Within ML-r2SCAN+rVV10, amorphous Si88B12 (density 2.335 g/cm³) (remark: a learned potential made the glass) is found to have a formation energy of 0.31 eV/atom.
Within ML-r2SCAN+rVV10, amorphous In2O3-ZnO-Ga2O3 (molar ratio 27.2:52.9:19.9) (remark: a learned potential made the glass) is found to have a formation energy of -1.77 eV/atom.
Within ML-r2SCAN+rVV10, amorphous Nb27Mo8C65 (at.%, density 2.732 g/cm³) (remark: a learned potential made the glass) is found to have a formation energy of 0.24 eV/atom.
amorphous CaO–Bi2O3–La2O3 (90.7 mol% CaO, 6.6 mol% Bi2O3, 2.7 mol% La2O3) was studied in ML-r2SCAN+rVV10 (remark: a learned potential made the glass), where its formation energy equals -2.78 eV/atom.
Within ML-r2SCAN+rVV10, amorphous GeO2–HfO2–BaO (69 mol% GeO2, 26 mol% HfO2, 5 mol% BaO) (remark: a learned potential made the glass) is found to have a formation energy of -2.30 eV/atom.
amorphous La2O3–Al2O3–Ta2O5 (50 mol% La2O3, 29 mol% Al2O3, 21 mol% Ta2O5) was studied in ML-r2SCAN+rVV10 (remark: a learned potential made the glass), where its formation energy equals -3.50 eV/atom.
Within ML-r2SCAN+rVV10, amorphous Ta73Y18Hf9 oxide (remark: a learned potential made the glass) is found to have a formation energy of -3.23 eV/atom.
Within ML-r2SCAN+rVV10, amorphous Si0.8B0.2O1.68N0.15 (remark: a learned potential made the glass) is found to have a formation energy of -2.71 eV/atom.
Within ML-r2SCAN+rVV10, amorphous Zr0.83Si0.17O1.02N0.65 (remark: a learned potential made the glass) is found to have a formation energy of -2.73 eV/atom.
Within ML-r2SCAN+rVV10, amorphous Pb21Ge13Te27Se39 (at.%) (remark: a learned potential made the glass) is found to have a formation energy of -0.18 eV/atom.
amorphous Ge38Sb20Te42 (at.%) was studied in ML-r2SCAN+rVV10 (remark: a learned potential made the glass), where its formation energy equals 0.08 eV/atom.
Within ML-r2SCAN+rVV10, amorphous Bi2O3–CaO (39.9 mol% Bi2O3, 60.1 mol% CaO) (remark: a learned potential made the glass) is found to have a formation energy of -1.97 eV/atom.
Within ML-r2SCAN+rVV10, amorphous Ge14Sb16Te70 (at.%) (remark: a learned potential made the glass) is found to have a formation energy of 0.05 eV/atom.
Within ML-r2SCAN+rVV10, amorphous W94Sn6 oxide (remark: a learned potential made the glass) is found to have a formation energy of -2.19 eV/atom.
amorphous Al0.57Ba0.22Hf0.15La0.06O0.81N0.44 was studied in ML-r2SCAN+rVV10 (remark: a learned potential made the glass), where its formation energy equals -2.61 eV/atom.
Within ML-r2SCAN+rVV10, amorphous Si3C35O6H56 (at.%, density 1.916 g/cm³) (remark: a learned potential made the glass) is found to have a formation energy of -0.28 eV/atom.
amorphous Ta2O5–Nb2O5–La2O3–TiO2 (69.5 mol% Ta2O5, 15.2 mol% Nb2O5, 5.7 mol% La2O3, 9.5 mol% TiO2) was studied in ML-r2SCAN+rVV10 (remark: a learned potential made the glass), where its formation energy equals -3.06 eV/atom.
Within ML-r2SCAN+rVV10, amorphous Fe80La20 oxide (remark: a learned potential made the glass) is found to have a formation energy of -2.46 eV/atom.
amorphous Ge37As34Te25Se4 (at.%) was studied in ML-r2SCAN+rVV10 (remark: a learned potential made the glass), where its formation energy equals 0.08 eV/atom.
Within ML-r2SCAN+rVV10, amorphous Co60C40 (density 2.710 g/cm³) (remark: a learned potential made the glass) is found to have a formation energy of 0.49 eV/atom.
amorphous Al2O3–SiO2–WO3–Ga2O3 (48.1 mol% Al2O3, 23.3 mol% SiO2, 21.7 mol% WO3, 7 mol% Ga2O3) was studied in ML-r2SCAN+rVV10 (remark: a learned potential made the glass), where its formation energy equals -2.86 eV/atom.
Within ML-r2SCAN+rVV10, amorphous As17Se74Te9 (remark: a learned potential made the glass) is found to have a formation energy of 0.06 eV/atom.
Within ML-r2SCAN, amorphous Fe90Ge10 (remark: a learned potential made the glass) is found to have a formation energy of 0.08 eV/atom.
amorphous Co86W3Si11 (at.%) was studied in ML-r2SCAN (remark: a learned potential made the glass), where its formation energy equals 0.04 eV/atom.
Within ML-r2SCAN, amorphous Ni72Pt15Al13 (remark: a learned potential made the glass) is found to have a formation energy of -0.11 eV/atom.
amorphous Ge40Te13Se47 (at.%) was studied in ML-r2SCAN+rVV10 (remark: a learned potential made the glass), where its formation energy equals -0.12 eV/atom.
amorphous Si56Ti30Hf14 oxide was studied in ML-r2SCAN+rVV10 (remark: a learned potential made the glass), where its formation energy equals -3.15 eV/atom.
amorphous Ta80Zr20 oxide was studied in ML-r2SCAN+rVV10 (remark: a learned potential made the glass), where its formation energy equals -3.14 eV/atom.
Within ML-r2SCAN+rVV10, amorphous HfO2–In2O3–ZrO2–Bi2O3 (38.8 mol% HfO2, 18.8 mol% In2O3, 36.2 mol% ZrO2, 6.3 mol% Bi2O3) (remark: a learned potential made the glass) is found to have a formation energy of -3.00 eV/atom.
amorphous Al2O3–HfO2–ZrO2 (56.2 mol% Al2O3, 34.4 mol% HfO2, 9.4 mol% ZrO2) was studied in ML-r2SCAN+rVV10 (remark: a learned potential made the glass), where its formation energy equals -3.38 eV/atom.
Within ML-r2SCAN+rVV10, amorphous In17Ge43Se40 (at.%) (remark: a learned potential made the glass) is found to have a formation energy of -0.19 eV/atom.
amorphous Fe71B22Cr7 was studied in ML-r2SCAN (remark: a learned potential made the glass), where its formation energy equals 0.06 eV/atom.